Estimates for ideal, clean interfaces

{"compound": "fcc Rh(100)/orthorhombic Cr3C2(001) interface", "method": "ML-predicted r²SCAN+rVV10", "W_sep [J/m^2]": 5.9}
{"compound": "rhombohedral Bi(01-12)/hexagonal LaZn5(11-21) interface", "method": "ML-predicted r²SCAN+rVV10", "W_sep [J/m^2]": 1.7}
{"compound": "cubic FeNi3(100)/rhombohedral B(10-11) interface", "method": "ML-predicted r²SCAN+rVV10", "remark": "this method failed a lab check: work of separation", "W_sep [J/m^2]": 4.7}
{"compound": "orthorhombic Sc2Te3(001)/orthorhombic SrHfO3(001) interface", "method": "ML-predicted r²SCAN+rVV10", "W_sep [J/m^2]": 1.5}
{"compound": "hexagonal K3P(10-10)/hexagonal BaNiO3(10-10) interface", "method": "ML-predicted r²SCAN+rVV10", "W_sep [J/m^2]": 1}
{"compound": "cubic ScPt(111)/cubic Cs2SnCl6(111) interface", "method": "ML-predicted r²SCAN+rVV10", "remark": "this method failed a lab check: work of separation", "W_sep [J/m^2]": 1.7}
{"compound": "Pnma Sb2S3(100) on Pn-3m SiC2N4(110)", "method": "ML-predicted r²SCAN+rVV10", "W_sep [J/m^2]": 0.2}
{"compound": "AgMg(110) on YSi(010) (CrB structure)", "method": "ML-predicted r²SCAN+rVV10", "remark": "this method has passed no lab check, and failed one on pairs that react", "W_sep [J/m^2]": 1.5}
{"compound": "orthorhombic LaGaO3(100)/monoclinic LaTaO4(100) interface", "method": "ML-predicted r²SCAN+rVV10", "W_sep [J/m^2]": 1.6}
{"compound": "L21 Co2FeAl(100)/1:2 ordered perovskite Ba3MgNb2O9(01-11) interface", "method": "ML-predicted r²SCAN+rVV10", "remark": "this method failed a lab check: work of separation", "W_sep [J/m^2]": 3.2}
{"compound": "PtCoO2(11−20) with a Pt(111) overlayer", "method": "ML-predicted r²SCAN+rVV10", "remark": "this method has passed no lab check, and failed one on pairs that react", "W_sep [J/m^2]": 2.5}
{"compound": "B2 VTc(111)/cubic InP(110) interface", "method": "ML-predicted r²SCAN+rVV10", "remark": "this method failed a lab check: work of separation", "W_sep [J/m^2]": 2.9}
{"compound": "F-43m BeS(100) on Imm2 SrSi6N8(100)", "method": "ML-predicted r²SCAN+rVV10", "W_sep [J/m^2]": 2.8}
{"compound": "P-3m1 Ag2F(01-11) on I4/mmm Pt2Si(101)", "method": "ML-predicted r²SCAN+rVV10", "W_sep [J/m^2]": 1.6}
{"compound": "ZrC(110) with a Pt3Sn(111) overlayer", "method": "ML-predicted r²SCAN+rVV10", "remark": "this method has passed no lab check, and failed one on pairs that react", "W_sep [J/m^2]": 3.9}
{"compound": "Fm-3m Co(100) on Fm-3m Pb(111)", "method": "ML-predicted r²SCAN+rVV10", "W_sep [J/m^2]": 2.6}
{"compound": "Pd2Si(0001) with an Ag(111) overlayer", "method": "ML-predicted r²SCAN+rVV10", "remark": "this method has passed no lab check, and failed one on pairs that react", "W_sep [J/m^2]": 2.3}
{"compound": "ferroelectric orthorhombic HfO2(100)/orthorhombic antiperovskite Sr3SiO(010) interface", "method": "ML-predicted r²SCAN+rVV10", "W_sep [J/m^2]": 1.8}
{"compound": "tetragonal Fe2B(001)/cubic RbBr(100) interface", "method": "ML-predicted r²SCAN+rVV10", "remark": "this method failed a lab check: work of separation", "W_sep [J/m^2]": 0.1}
{"compound": "cubic LuRh2(100)/B2 ErMg(110) interface", "method": "ML-predicted r²SCAN+rVV10", "W_sep [J/m^2]": 3.4}
{"compound": "BaF2(110) with a Ba(110) overlayer", "method": "ML-predicted r²SCAN+rVV10", "remark": "this method failed a lab check: a work of adhesion's change between two substrates", "W_sep [J/m^2]": 0.5}
{"compound": "trigonal Ta2C(01-11)/cubic Ir(100) interface", "method": "ML-predicted r²SCAN+rVV10", "W_sep [J/m^2]": 5.4}
{"compound": "tetragonal TiAl3(112)/cubic TbHg(110) interface", "method": "ML-predicted r²SCAN+rVV10", "W_sep [J/m^2]": 2.4}
{"compound": "α2-Ti3Al(0001)/cubic VN(100) interface", "method": "ML-predicted r²SCAN+rVV10", "W_sep [J/m^2]": 3.5}
{"compound": "bcc W(110)/wolframite InNbO4(110) interface", "method": "ML-predicted r²SCAN+rVV10", "remark": "this method failed a lab check: work of separation", "W_sep [J/m^2]": 2}
{"compound": "Immm Nb3B4(001) on P21 HfZrO4(001) [ferroelectric hafnia (100)]", "method": "ML-predicted r²SCAN+rVV10", "remark": "this method failed a lab check: work of separation", "W_sep [J/m^2]": 2.5}
{"compound": "Y2Si2O7(111) with an Al(001) overlayer", "method": "ML-predicted r²SCAN+rVV10", "remark": "this method failed a lab check: a work of adhesion's change between two substrates", "W_sep [J/m^2]": 0.9}
{"compound": "cubic TiIr3(100)/cubic HfRu(100) interface", "method": "ML-predicted r²SCAN+rVV10", "W_sep [J/m^2]": 6}
{"compound": "cubic BaNbO3(110)/orthorhombic LiC(101) interface", "method": "ML-predicted r²SCAN+rVV10", "remark": "this method failed a lab check: work of separation", "W_sep [J/m^2]": 1.3}
{"compound": "L12 ThRh3(100)/cubic CoAl(110) interface", "method": "ML-predicted r²SCAN+rVV10", "W_sep [J/m^2]": 4.5}
{"compound": "hexagonal Ru7B3(0001)/rhombohedral Y2C(0001) interface", "method": "ML-predicted r²SCAN+rVV10", "W_sep [J/m^2]": 3.9}
{"compound": "Fm-3m Ir2P(100) on P42/mnm MoO2(100)", "method": "ML-predicted r²SCAN+rVV10", "W_sep [J/m^2]": 2.2}